Estimates, from a fitted model

For each compound: ML-estimated atomic volume [Å³/atom]; ML-estimated ΔH_f [eV/atom]; ML-estimated Debye temperature [K]; ML-estimated Young modulus [gigapascals]; ML-estimated thermal conductivity κ [W/(m K)]
Zr7CuAs7PCl is 19.32, -1.20, 347, 150, 4.46
Ba6Sr2MnGa6As12 is 27.1, -0.94, 232, 67, 1.18
NiPt2 is 13.78, -0.07, 297, 230, 74
LiZnNdP2O11 is 12.87, -2.28, 424, 90, 1.64
BaTa4Ag3O12 is 12.92, -2.54, 378, 200, 1.79
CsGdHgS3 is 28.1, -1.49, 173, 43, 0.73
KCdBr3 is 30.3, -1.48, 155, 24, 0.56
Bi2H2SeCl8 is 24.5, -0.78, 149, 19, 0.468
MgNdAlS4 is 21.6, -1.83, 342, 80, 1.36
Te3As2Se3F12 is 19.35, -1.61, 183, 26, 0.84
MgNiGa is 15.07, -0.35, 345, 110, 40.1
PrH6N3O9 is 10.94, -0.94, 285, 28, 1.16
Bi2I2MoO11 is 14.76, -1.05, 239, 64, 0.92
Yb0.9Ca0.1NiSb (#216) is 20.3, -0.83, 257, 110, 2.96
SeCoKC8O8 is 17.37, -0.78, 263, 24, 2.70
KGaBr4 is 34.3, -1.43, 131, 14, 0.62
Rb2Mn3Se4O12 is 16.01, -1.52, 277, 49, 1.50
La3P14 is 21.5, -0.71, 303, 65, 3.13
Cs0.98Rb0.02EuP4O12 is 14.53, -2.72, 345, 65, 2.83
RbBaPO4 is 16.27, -3.00, 309, 63, 1.54
Ti2Ru2InSb is 17.59, -0.53, 301, 160, 3.84
Ho4O3S4 (#12) is 17.93, -2.98, 299, 110, 3.42
BaRu3Sn6 is 22.7, -0.32, 242, 110, 3.54
Mg6Li16H7 is 14.82, -0.13, 472, 32, 58